Task: estimate the ML-r²SCAN+rVV10 result for amorphous S25Si30Te45 (remark: a learned potential made the glass).
Answer: density 3.65 g/cm³

Task: estimate the ML-r2SCAN meta-GGA result for CuGa₂IrSm in P4/nmm.
Answer: formation energy -0.67 eV per atom